{"formula": "Sn(100) on Li2O(110) (antifluorite structure)", "xc": "ML-r2SCAN+rVV10 with HSE06 band edges", "E_c − E_F at the interface [eV]": 3.58}
{"formula": "Sr-ended SrZrO3 (101) with an Y (0001) overlayer", "xc": "ML-r2SCAN+rVV10 with HSE06 band edges", "E_c − E_F at the interface [eV]": 0.65}
{"formula": "LiTaO3 (11−20) with a Ti (0001) overlayer", "xc": "ML-r2SCAN+rVV10 with HSE06 band edges", "E_c − E_F at the interface [eV]": 0.86}
{"formula": "Li3PO4 (010) with a Na (110) overlayer", "xc": "ML-r2SCAN+rVV10 with HSE06 band edges", "E_c − E_F at the interface [eV]": 2.73}
{"formula": "rutile-structured SiO2 (110) with a Cu3Au (111) overlayer", "xc": "ML-r2SCAN+rVV10 with HSE06 band edges", "E_c − E_F at the interface [eV]": 3.37}
{"formula": "Sb(0001) on YAlO3(010) (orthorhombic perovskite structure)", "xc": "ML-r2SCAN+rVV10 with HSE06 band edges", "E_c − E_F at the interface [eV]": 3.70}
{"formula": "Li2O (111) with a Ni (111) overlayer", "xc": "ML-r2SCAN+rVV10 with HSE06 band edges", "E_c − E_F at the interface [eV]": 5.03}
{"formula": "Li-ended LiAlO2 (101) with a Ga (010) overlayer", "xc": "ML-r2SCAN+rVV10 with HSE06 band edges", "E_c − E_F at the interface [eV]": 2.69}
{"formula": "PbF2 (110) with a Ta (110) overlayer", "xc": "ML-r2SCAN+rVV10 with HSE06 band edges", "E_c − E_F at the interface [eV]": 2.19}
{"formula": "CaTiO3 (001) with a Pd (111) overlayer", "xc": "ML-r2SCAN+rVV10 with HSE06 band edges", "E_c − E_F at the interface [eV]": 0.75}
{"formula": "KCl (001) with a Co (0001) overlayer", "xc": "ML-r2SCAN+rVV10 with HSE06 band edges", "E_c − E_F at the interface [eV]": 2.78}
{"formula": "Pt3Sn(111) on BaO(110) (rock salt structure)", "xc": "ML-r2SCAN+rVV10 with HSE06 band edges", "E_c − E_F at the interface [eV]": 1.20}
{"formula": "ZnO (11−20) with an Ir (001) overlayer", "xc": "ML-r2SCAN+rVV10 with HSE06 band edges", "E_c − E_F at the interface [eV]": 0.37}
{"formula": "Cu2O (111) with a Co (0001) overlayer", "xc": "ML-r2SCAN+rVV10 with HSE06 band edges", "E_c − E_F at the interface [eV]": 0.94}
{"formula": "ZrO2-ended BaZrO3 (001) with a CuPd (110) overlayer", "xc": "ML-r2SCAN+rVV10 with HSE06 band edges", "E_c − E_F at the interface [eV]": 2.08}
{"formula": "Hf-ended SrHfO3 (101) with a Zr (0001) overlayer", "xc": "ML-r2SCAN+rVV10 with HSE06 band edges", "E_c − E_F at the interface [eV]": 1.59}